Surrogate-model predictions

With surrogate r2SCAN+rVV10, we obtain for F-43m GaAs (110) with a C2/m Ti8Se3 (001) overlayer (remark: this method failed a lab check: work of separation) a separation work of 1.86 J m-2.
With surrogate r2SCAN+rVV10, we obtain for I-42d ZnSnAs2 (110) with a Pm-3m ZrRu (100) overlayer (remark: this method failed a lab check: work of separation) a separation work of 3.09 J m-2.
With surrogate r2SCAN+rVV10, we obtain for Fm-3m Mg2Ge (111) with a F-43m ZnTe (111)B overlayer a separation work of 1 J m-2.
With surrogate r2SCAN+rVV10, we obtain for I4/mcm Ta2B (001) with a R-3m Y2C (10-14) overlayer a separation work of 2.71 J m-2.
Calculations on I4/mmm WSi2(101) on P42/mnm ZnF2(100) with surrogate r2SCAN+rVV10 (remark: this method failed a lab check: work of separation) yield a separation work of 1.11 J m-2.
Calculations on Pnma SrZrO3 (001) with a Fd-3m ZnGa2O4 (110) overlayer with surrogate r2SCAN+rVV10 yield a separation work of 2.65 J m-2.
With surrogate r2SCAN+rVV10, we obtain for P21/c Bi2O3 (010) with a Pmmn Ag3Sn (001) overlayer (remark: this method failed a lab check: work of separation) a separation work of 0.49 J m-2.
Calculations on Pm-3m MgAg(100) on Pm-3m HoTl(110) with surrogate r2SCAN+rVV10 yield a separation work of 1.86 J m-2.
Calculations on C2/c Y2SiO5 (11-1) with a Fd-3m YIr2 (111) overlayer with surrogate r2SCAN+rVV10 (remark: this method failed a lab check: work of separation) yield a separation work of 1.73 J m-2.
Calculations on P6/mmm ThIr5 (11-21) with a P-31c Ti3O (0001) overlayer with surrogate r2SCAN+rVV10 yield a separation work of 5.75 J m-2.
With surrogate r2SCAN+rVV10, we obtain for C2/m Sb2AsS2 (20-1) with a P21/m In6S7 (001) overlayer a separation work of 0.28 J m-2.
Calculations on P-3m1 SrMg2As2 (0001) with a Pm-3m CoGa (110) overlayer with surrogate r2SCAN+rVV10 (remark: this method failed a lab check: work of separation) yield a separation work of 1.21 J m-2.
With surrogate r2SCAN+rVV10, we obtain for P213 CoSi(110) on R32 Ni3Se2(01-12) a separation work of 2.44 J m-2.
Calculations on Pnma BiCuS2 (001) with a P-3m1 CaMg2As2 (0001) overlayer with surrogate r2SCAN+rVV10 yield a separation work of 0.8 J m-2.
With surrogate r2SCAN+rVV10, we obtain for I41/amd YSi2 (001) with a Fm-3m LaH2 (111) overlayer a separation work of 1.85 J m-2.
Calculations on Fm-3m LaH2 (111) with a Pm-3n V3Sn (110) overlayer with surrogate r2SCAN+rVV10 yield a separation work of 2.37 J m-2.
Calculations on Fm-3m Ag(110) on Fm-3m HoAs(100) with surrogate r2SCAN+rVV10 yield a separation work of 1.39 J m-2.
With surrogate r2SCAN+rVV10, we obtain for P213 CoSi (100) with a P42/mnm CoGa3 (100) overlayer a separation work of 2.73 J m-2.
Calculations on P-4m2 Ga2AsP (100) [zincblende (110)] with a Pnma SrY2O4 (001) overlayer with surrogate r2SCAN+rVV10 yield a separation work of 0.85 J m-2.
With surrogate r2SCAN+rVV10, we obtain for I4/mcm CoSn2 (110) with a Pm-3m ThTe (100) overlayer a separation work of 3.31 J m-2.
Calculations on Pm-3m VRh3 (111) with a Fd-3m Pd13Te3 (111) overlayer with surrogate r2SCAN+rVV10 yield a separation work of 3.42 J m-2.
Calculations on Fm-3m Mg2Si(110) on P63/mmc AgCoO2(0001) with surrogate r2SCAN+rVV10 yield a separation work of 1.9 J m-2.
With surrogate r2SCAN+rVV10, we obtain for P63/mmc Ti2AlC (0001) with a Pm-3n Mo3Ga (111) overlayer a separation work of 4.24 J m-2.
Calculations on Fd-3m Gd2Sn2O7 (110) with a R-3m Sr3P2O8 (01-12) overlayer with surrogate r2SCAN+rVV10 yield a separation work of 1.17 J m-2.